Estimated by a model fitted to DFT

According to surrogate r²SCAN+rVV10, P-62m TaN(11-20) on P4/nmm NdSF(001) (remark: this method failed a lab check: work of separation) has a work of separation per unit area of 0.55 J/m2.
According to surrogate r²SCAN+rVV10, the rhombohedral Ti₈C₅ (01-12)/face-centered cubic gold (100) interface has a work of separation per unit area of 2.83 J/m2.
At the surrogate r²SCAN+rVV10 level, the cubic barium fluoride (111)/hexagonal lithium phosphide (10-10) interface shows a work of separation per unit area of 0.74 J/m2.
At the surrogate r²SCAN+rVV10 level, the cubic Mo₃Ge (100)/tetragonal copper aluminum disulfide (103) interface (remark: this method failed a lab check: work of separation) shows a work of separation per unit area of 2.27 J/m2.
According to surrogate r²SCAN+rVV10, Fm-3m Rh(111) on P-4m2 CdZnTe2(100) [zincblende (110)] (remark: this method failed a lab check: work of separation) has a work of separation per unit area of 1.65 J/m2.
At the surrogate r²SCAN+rVV10 level, the monoclinic Ni₃Sn₄ (100)/hexagonal silicon nitride (10-10) interface (remark: this method failed a lab check: work of separation) shows a work of separation per unit area of 2.25 J/m2.
At the surrogate r²SCAN+rVV10 level, the CsCl-type HoRh (100)/CsCl-type TbMg (100) interface shows a work of separation per unit area of 3.33 J/m2.
At the surrogate r²SCAN+rVV10 level, the cubic vanadium dihydride (111)/orthorhombic scandium monogermanide (001) interface shows a work of separation per unit area of 1.79 J/m2.
According to surrogate r²SCAN+rVV10, the hexagonal titanium (0001)/rhombohedral calcium hexafluoroplatinate (01-12) interface (remark: this method failed a lab check: work of separation) has a work of separation per unit area of 6.72 J/m2.
At the surrogate r²SCAN+rVV10 level, the zircon-type tantalum borate (110)/rhombohedral thallium bismuth sulfide (10-14) interface shows a work of separation per unit area of 0.39 J/m2.
At the surrogate r²SCAN+rVV10 level, the tetragonal xenon difluoride (101)/orthorhombic germanium selenide (100) interface shows a work of separation per unit area of 0.26 J/m2.
At the surrogate r²SCAN+rVV10 level, the monoclinic hafnium triselenide (001)/indium monoselenide (0001) [P-6m2] interface shows a work of separation per unit area of 0.24 J/m2.
At the surrogate r²SCAN+rVV10 level, the A15 Nb₃Au (111)/trigonal magnesium iodide (0001) interface (remark: this method failed a lab check: work of separation) shows a work of separation per unit area of 0.67 J/m2.
According to surrogate r²SCAN+rVV10, the hexagonal titanium diboride (10-12)/cubic zinc gallate (100) interface (remark: this method failed a lab check: work of separation) has a work of separation per unit area of 3.82 J/m2.
At the surrogate r²SCAN+rVV10 level, Fm-3m Na2S(110) on Fd-3m ZnAl2O4(110) shows a work of separation per unit area of 0.95 J/m2.
At the surrogate r²SCAN+rVV10 level, the orthorhombic scandium monosilicide (010)/tetragonal CoPt (100) interface shows a work of separation per unit area of 4.31 J/m2.